{"formula": "CaSnO3/Ba0.5Pb0.5ZrO3 interface, (001) orientation, at the in-plane lattice constant of LaGaO3", "xc": "an ML model of a dielectric-dependent hybrid with spin–orbit coupling", "remark": "this method failed a lab check", "electron barrier from the first layer into the second [eV]": 0.2}
{"formula": "tetragonal Sr3GeO5", "sg": "P4/ncc", "case": "aluminum atom occupying a germanium lattice site (AlGe), in the growth that favours it most", "xc": "ML-r2SCAN with HSE06 band edges", "remark": "further charges may be stable", "formation energy with Fermi level in mid gap [eV]": -0.8}
{"formula": "ZnBeAlPN4", "sg": "Pna21", "xc": "ML-r2SCAN meta-GGA", "remark": "without LO-TO splitting", "top optical phonon [cm⁻¹]": 987}
{"formula": "monoclinic AuScF6", "sg": "C2/m", "xc": "ML-r2SCAN+rVV10", "estimated band gap [eV]": 2.3}
{"formula": "triclinic Si2BiAs3Se5", "sg": "P-1", "xc": "ML-r2SCAN+rVV10", "estimated band gap [eV]": 1.0}
{"formula": "Fe3O7", "sg": "C2/c", "case": "(010) surface", "xc": "an ML model of the study of adsorption in HSE06 (starting from r2SCAN's structures)", "adsorption energy of H by HSE06 [eV]": -1.8}
{"formula": "Sr3Ca2ScBO12", "sg": "R3", "case": "(10-10) surface", "xc": "ML-r2SCAN meta-GGA", "ionization potential [eV]": 4.3}
{"formula": "Im-3m Nb(110) on Pnma YScO3(100)", "xc": "ML-r2SCAN+rVV10 with HSE06 band edges", "remark": "this method failed a lab check", "electron barrier [eV]": 1.8}
{"formula": "HfNbFe2", "sg": "Fm-3m", "xc": "ML-r2SCAN meta-GGA", "plasma frequency [eV]": 4.4}
{"formula": "crystalline PdRu on amorphous HfO2", "xc": "ML-r2SCAN meta-GGA", "remark": "a learned potential made the glass; this method failed a lab check", "effective work function [eV]": 4.8}
{"formula": "orthorhombic Cu3Au3Al2", "sg": "Pmmm", "xc": "ML-r2SCAN meta-GGA", "energy of formation [eV per atom]": -0.2}
{"formula": "cubic CdSe (100) with a cubic NaBr (100) overlayer", "xc": "ML-r2SCAN+rVV10", "remark": "this method failed a lab check", "work of separation [J/m²]": 0.4}
{"formula": "monoclinic Tl2B2Se7", "sg": "C2/c", "xc": "ML-HSE06 hybrid DFT", "electronic permittivity": 6.7}
{"formula": "Hf3CuO6", "sg": "P41212", "xc": "ML-r2SCAN meta-GGA", "energy of formation [eV per atom]": -3.2}
{"formula": "cubic Li3Mg3AlP4(100) slab", "sg": "F-43m", "xc": "ML-r2SCAN+rVV10", "ionization potential [eV]": 4.3}
{"formula": "1L-InSe/AuAl2 (111) interface", "xc": "ML-r2SCAN+rVV10", "unrelaxed work of separation [J/m²]": 0.5}
{"formula": "triclinic CrCdINO8(110) slab", "sg": "P-1", "xc": "ML-r2SCAN+U+rVV10", "surface energy [J/m²]": 0.4}
{"formula": "a-Si0.6Y0.22Sr0.18O0.946N0.509", "xc": "an ML model of a learned potential", "density [g/cm³]": 3.7}
{"formula": "tetragonal La2O", "sg": "P4/mmm", "xc": "ML-r2SCAN meta-GGA", "resistivity at 300 K [μΩ cm]": 54}
{"formula": "a-Zr0.6Al0.4O0.737N0.708", "xc": "ML-r2SCAN meta-GGA", "remark": "a learned potential made the glass", "static dielectric constant": 22}
{"formula": "ScNi2/BP (110) interface", "xc": "ML-r2SCAN with HSE06 band edges", "remark": "this method failed a lab check", "electron barrier [eV]": 1.2}
{"formula": "t-ZrO2", "case": "hydrogen in an interstitial position (H_i)", "xc": "ML-r2SCAN with HSE06 band edges", "remark": "further charges may be stable", "transition level above valence band (+1/0) [eV]": 4.3}
{"formula": "rhombohedral KLuS2 (10-14) with a hexagonal PdTe (10-10) overlayer, coincidence cell 3", "xc": "ML-r2SCAN+rVV10", "remark": "this method failed a lab check", "work of separation [J/m²]": 0.4}
{"formula": "hexagonal ScIr3B4", "sg": "P63/m", "xc": "ML-r2SCAN meta-GGA", "plasma frequency [eV]": 1.9}
{"formula": "rhombohedral ordered Mg0.5Hg0.5O", "sg": "R-3m", "xc": "ML-HSE06 hybrid DFT", "estimated band gap [eV]": 3.2}
{"formula": "Ca4ZrN4", "sg": "I-4", "xc": "ML-r2SCANh", "estimated band gap [eV]": 2.6}
{"formula": "tetragonal Hf3Fe3Ni2Rh13", "sg": "I-4m2", "xc": "ML-r2SCAN meta-GGA", "estimated band gap [eV]": 0.0}
{"formula": "trigonal Fr2LiScBr6", "sg": "P-3m1", "xc": "ML-r2SCAN and r2SCAN+rVV10", "static permittivity": 8}
{"formula": "monoclinic K4Mn2O7(001) slab", "sg": "C2/m", "case": "from the bulk band edges", "xc": "ML-HSE06 hybrid DFT", "ionization potential [eV]": 4.9}
{"formula": "Au2ZnAl", "sg": "I-4", "xc": "ML-r2SCAN meta-GGA", "energy of formation [eV per atom]": -0.3}
{"formula": "TaRu/Ga2AsSb (001) interface", "xc": "ML-r2SCAN meta-GGA", "interface energy [J/m²]": 0.5}
{"formula": "orthorhombic Y3Ni2Ga3", "sg": "Cmcm", "xc": "ML-r2SCAN meta-GGA", "resistivity at 300 K [μΩ cm]": 63}